Read every value below as a machine-learned estimate of what the stated method would give, not as a calculation or measurement. Some random noise has been added.

Q: What is the estimated HSE binding energy (positive if they attract) (between neutral defects) for a N(Ge)-Cl(i) pair in diamond-cubic Ge (No. 227)? A: about 1.8 eV.
What does estimated HSE give for the binding energy (positive if they attract) (between neutral defects) of the ($\mathrm{Sc_{i}}$ + $\mathrm{Na_{Si}}$) complex in elemental silicon? 2.8 eV.
The binding energy for neutral pair from neutral constituents (positive means attraction) for interstitial Cr next to interstitial Cu in zinc-blende SiGe (F-43m, an ordered alloy), according to estimated HSE, is about 0.63 eV.
This section concerns the In_{Ge}-Zr_{Ge} associate in diamond-cubic germanium (Fd-3m), whose binding energy Eb (positive = bound) for neutral pair from neutral constituents in estimated HSE is about -0.3 eV.
Estimated HSE complex binding energy for neutral pair from neutral constituents (positive means attraction) for Re on Ge's site next to Sb on Si's site in zinc-blende SiGe (F-43m, an ordered alloy): about 1.57 eV.
Estimated HSE predicts the association energy for neutral defects (isolated defects minus complex) for the complex formed by O on the Si site and Sn on the Ge site in zinc-blende Si0.5Ge0.5 (#216, compositionally ordered alloy) to be 0.83 eV.
Question: For an O substitutional paired with a Cl interstitial in diamond-cubic Ge (No. 227), what is the binding energy (positive if they attract) (between neutral defects) in estimated HSE? Answer: 2.35 eV.
